# ML estimates for known or invented materials (not simulated directly)

Crystal, Space group, System, Method, Remark, Result
monoclinic CuLa₃O₆, P2/m, "(100) surface plane, from the bulk band edges", ML-hybrid DFT (HSE06), -, ionization potential 5.8 eV
tetragonal Co₂IrLa₂Ni₃RhSi₅, I4̄m2, -, ML-DFT (r2SCAN), -, Drude plasma frequency 3.4 eV
rhombohedral CuF₆Ga, R3̄, -, ML-r2SCAN+U and HSE06, -, high-frequency dielectric constant 2.9
cubic HfN(100)/orthorhombic SnS(100), -, -, ML-r2SCAN+rVV10 with HSE06 band edges, this method failed a lab check, electron barrier height -0.1 eV